Estimates for ideal, clean interfaces

P63/mmc AgCoO2(10-10) on P42/mnm MnO2(110)
functional: ML-estimated r²SCAN+rVV10
work of separation: 0.93 J/m²